Machine-learning estimates, not calculations

{"formula": "baddeleyite (ZrO2)", "case": "potassium–nickel defect pair (K_Zr–Ni_i)", "xc": "ML-estimated HSE06 hybrid DFT", "remark": "shallow levels aren't counted", "E(+3/+2) - E_VBM [eV]": 0.49}
{"formula": "Ag", "sg": "Fm-3m", "case": "Re migration by the vacancy mechanism, fcc, on Ag's site, paired with a vacancy of Ag", "xc": "ML-r2SCAN meta-GGA", "migration barrier [eV]": 0.99}